Predictions of a model fitted to DFT for possibly hypothetical materials

a (001)-oriented tetragonal WNb surface in P4/nmm was studied in ML-DFT-r2SCAN, where its specific surface energy equals 3.08 J/m².

Within ML-r2SCAN and r2SCAN+rVV10, orthorhombic Zn2Al3Sb3Te2 in Imm2 is found to have a high-frequency dielectric constant of 9.4.

P on S's site in Ag2Al2SO3 in C2 (in the growth that favours it most) was studied in ML-r2SCAN+rVV10 with HSE06 band edges (remark: further charges may be stable), where its defect formation energy at mid-gap equals 3.40 eV.

Within ML-r2SCAN with HSE06 band edges, a Ca vacancy in orthorhombic Ca2C in Pnma (growth conditions giving the lowest defect formation energy) (remark: further charges may be stable) is found to have a defect formation energy at mid-gap of 2.05 eV.

(ZrO2)0.536(Al2O3)0.235(SrO)0.157(P2O5)0.072 glass was studied in ML-r2SCAN+rVV10 (remark: a learned potential made the glass), where its formation energy equals -3.35 eV/atom.

Within ML-DFT-r2SCAN, hexagonal CuHfO2 in P63/mmc (remark: without LO-TO splitting) is found to have a highest phonon wavenumber at q = 0 (without LO–TO splitting) of 733 cm-1.

Within ML-DFT-r2SCAN, amorphous Si84Li16 oxide (remark: a learned potential made the glass) is found to have a static relative permittivity εr of 4.54.

Within ML-DFT-r2SCAN, cubic NaSc26C20 in Fm-3m is found to have a bulk modulus B0 of 123 GPa.

Ti22B42C13H23 glass (2.239 g/cc) was studied in ML-r2SCAN+rVV10 (remark: a learned potential made the glass), where its Young's modulus E equals 233 GPa.

hafnium diselenide monolayer on a copper(111) electrode was studied in ML-r2SCAN+rVV10 with HSE06 band edges (remark: this method failed a lab check), where its electron injection barrier equals 0.17 eV.

Within ML-r2SCAN with HSE06 band edges, substitutional Zr on the Pr site in trigonal praseodymium(III) oxide (Pr2O3) in P-3m1 (growth conditions giving the lowest defect formation energy) (remark: further charges may be stable) is found to have a defect formation energy at mid-gap of -0.60 eV.

lanthanum indate (010) covered by gold(001) was studied in ML-r2SCAN+rVV10 (remark: this method failed a lab check), where its work of separation W_sep equals 1.57 J/m².